Estimated by a model fitted to DFT

4H-SiC, nearest-neighbor pair of interstitial Ni and Al substituting for Si by surrogate HSE06 → fixed-charge binding energy for Al_Si(-1) + Ni_i(+1) → Al_Si–Ni_i(0) 0.88 eV